{"formula": "C20H32CoBr10O8", "sg": "P-1", "xc": "ML-r²SCAN+rVV10", "ΔHf [eV per atom]": -0.32}
{"formula": "orthorhombic Cu2La3ScZn6", "sg": "Imm2", "xc": "ML-DFT (r2SCAN)", "ΔHf [eV per atom]": -0.30}
{"formula": "triclinic Cu2Gd2HfLaO10Pr", "sg": "P-1", "xc": "ML-r²SCAN+U", "ΔHf [eV per atom]": -3.12}
{"formula": "monoclinic Ca2LaNaS4", "sg": "P2/m", "xc": "ML-DFT (r2SCAN)", "ΔHf [eV per atom]": -2.28}
{"formula": "tetragonal AlNbO6Ti", "sg": "I4", "xc": "ML-r²SCANh", "ΔHf [eV per atom]": -3.11}
{"formula": "monoclinic As12Mg5Mn5Ni2O48", "sg": "C2/c", "xc": "ML-r²SCAN+U", "ΔHf [eV per atom]": -1.77}
{"formula": "monoclinic AgLiSc2Se4", "sg": "P2/m", "xc": "ML-DFT (r2SCAN)", "ΔHf [eV per atom]": -1.54}
{"formula": "ScMnSi2", "sg": "Pbam", "xc": "ML-DFT (r2SCAN)", "ΔHf [eV per atom]": -0.59}